Values estimated by a neural network for known or invented materials.

[an ML model of a learned potential] amorphous Ge49Si13Se38: ρ_mass = 4.34 g/cm3
[an ML model of a learned potential] amorphous Ge34Si20As7Se39: ρ_mass = 4.11 g/cm3
[an ML model of a learned potential] Si0.03Te0.11Se0.86 glass: ρ_mass = 4.23 g/cm3
[an ML model of a learned potential] amorphous Ta47Y26Si27 oxide: ρ_mass = 5.56 g/cm3